crystal; symmetry; system; method; remark; defect's formation energy in mid-gap, under the growth that favours it [eV]
ordered In0.75Al0.25P; P-43m, No. 215; N interstitial defect; an ML model of the study of a defect (r²SCAN, against HSE06's band edges); further charges may be stable; 3.74